## Na2YSbTe4 (P2/m)
ML-r²SCAN+rVV10 results
cohesive energy with SOC: 3.31 eV/atom

## Pb2Ta2O7 (Cmmm)
ML-r²SCAN+rVV10 and r²SCAN results
mean polar LO phonon energy: 59.9 meV

## Cr3Co7Ir6 (P4/mmm)
ML-r²SCAN results
maximum local magnetic moment: 2.57 μB

## CaZn5Sb3 (P-43m)
ML-r²SCAN+rVV10 results
average volume per atom: 22.5 Å^3/atom